1. copper (Cu), single cobalt impurity atom: ML-r2SCAN meta-GGA solution enthalpy referenced to the pure solute element 0.53 eV
2. HfSiS–1L SnSe interface: ML-r2SCAN+rVV10 unrelaxed separation energy per unit area 0.38 J/m2
3. rhodium (Rh), single gold impurity atom: ML-r2SCAN meta-GGA solution enthalpy referenced to the pure solute element 0.79 eV
4. chromium (Cr) (space group #229), single ruthenium impurity atom: ML-r2SCAN meta-GGA solution enthalpy referenced to the pure solute element 0.41 eV
5. Pb<sub>0.5</sub>Ca<sub>0.5</sub>HfO<sub>3</sub>/Sr<sub>0.5</sub>Pb<sub>0.5</sub>Sn<sub>0.75</sub>Ti<sub>0.25</sub>O<sub>3</sub> heterojunction, (001) orientation, at the in-plane lattice constant of LaScO<sub>3</sub>: an ML model of a dielectric-dependent hybrid + SOC (remark: this method failed a lab check) conduction band lineup (Sr<sub>0.5</sub>Pb<sub>0.5</sub>Sn<sub>0.75</sub>Ti<sub>0.25</sub>O<sub>3</sub> measured from Ca<sub>0.5</sub>Pb<sub>0.5</sub>HfO<sub>3</sub>) -0.90 eV
6. Ga<sub>0.875</sub>In<sub>0.125</sub>As/GaP<sub>0.4375</sub>As<sub>0.5625</sub> heterojunction, (110) orientation, at the in-plane lattice constant of Ge<sub>0.90625</sub>Sn<sub>0.09375</sub>: ML-HSE06 + SOC (remark: this method failed a lab check) conduction band lineup (GaAs<sub>0.5625</sub>P<sub>0.4375</sub> measured from In<sub>0.125</sub>Ga<sub>0.875</sub>As) 0.23 eV
7. P-3m1 TiTe2(0001) on R-3c GaF3(0001): ML-r2SCAN+rVV10 with HSE06 band edges (remark: this method failed a lab check) n-SBH 0.61 eV
8. MgNiO<sub>2</sub> (space group #123): ML-r2SCANh high-frequency dielectric constant ε<sub>∞</sub> 4.02